Machine-learning estimates, not calculations

{"compound": "tetragonal MnF2 (100)/cubic Ag2O (100) interface", "method": "estimated r²SCAN+rVV10", "work of separation [J/m²]": 0.95}
{"compound": "P-3m1 Ta2C(10-10) on Fm-3m Li2Se(110)", "method": "estimated r²SCAN+rVV10", "remark": "this method failed a lab check: work of separation", "work of separation [J/m²]": 1.44}
{"compound": "orthorhombic Ag2BaSnS4 (001)/cubic ScN (100) interface", "method": "estimated r²SCAN+rVV10", "work of separation [J/m²]": 0.67}
{"compound": "Fm-3m Ag(100) on P-3m1 CaZn2P2(0001)", "method": "estimated r²SCAN+rVV10", "remark": "this method failed a lab check: work of separation", "work of separation [J/m²]": 1.25}
{"compound": "cubic NbO (100)/cubic Ti2C (100) interface", "method": "estimated r²SCAN+rVV10", "work of separation [J/m²]": 5.29}
{"compound": "fcc Ag (100)/rhombohedral Sb2Te3 (0001) interface", "method": "estimated r²SCAN+rVV10", "remark": "this method failed a lab check: work of separation", "work of separation [J/m²]": 0.9}
{"compound": "Ca (001) on A-type sesquioxide-structured La2O3 (0001)", "method": "estimated r²SCAN+rVV10", "remark": "this method failed a lab check: a work of adhesion's change between two substrates", "work of separation [J/m²]": 1.07}
{"compound": "rhombohedral B13C2 (0001)/α-BiNbO4 (010) interface", "method": "estimated r²SCAN+rVV10", "remark": "this method failed a lab check: work of separation", "work of separation [J/m²]": 1.65}
{"compound": "cubic CoSi2 (110)/cubic Li2AgSb (110) interface", "method": "estimated r²SCAN+rVV10", "remark": "this method failed a lab check: work of separation", "work of separation [J/m²]": 1.67}
{"compound": "tetragonal Sn (100)/orthorhombic In4Se3 (010) interface", "method": "estimated r²SCAN+rVV10", "remark": "this method failed a lab check: work of separation", "work of separation [J/m²]": 0.32}
{"compound": "P63/mmc WSe2(0001) on R-3m KPrO2(0001)", "method": "estimated r²SCAN+rVV10", "work of separation [J/m²]": 0.27}
{"compound": "tetragonal SrGa4 (112)/cubic CdSe (100) interface", "method": "estimated r²SCAN+rVV10", "remark": "this method failed a lab check: work of separation", "work of separation [J/m²]": 1.02}